1. Ga3LaY (space group Cmcm, orthorhombic): ML-DFT (r2SCAN) visible light transmittance of a 10 nm film 30.5 %
2. Pd2PtV8 (space group C2/m, monoclinic): ML-DFT (r2SCAN) visible light transmittance of a 10 nm film 14.7 %